{"compound": "SiGe(110) (F-43m) grown on DyCl3(010) (Cmcm)", "method": "ML-r2SCAN+rVV10", "remark": "this method failed a lab check", "ideal work of separation [J/m²]": 0.2}
{"compound": "BaCaSbP2Se", "space_group": "C2/m", "method": "ML-HSE06 with spin-orbit coupling where it matters, averaged at 300 K, over all directions", "direction-averaged hole mass from HSE06 [m₀]": 0.6}
{"compound": "Rh2Al2Ge", "space_group": "P-3m1", "method": "ML-r2SCAN, quasi-harmonic to first order", "direction-averaged linear expansion coefficient αL(300 K) computed with the r2SCAN functional [10⁻⁶/K]": 10}
{"compound": "magnesium orthovanadate", "space_group": "R-3m", "system": "copper interstitial", "method": "ML-HSE06", "remark": "further charges may be stable", "E(+1/0) - E_VBM [eV]": 3.8}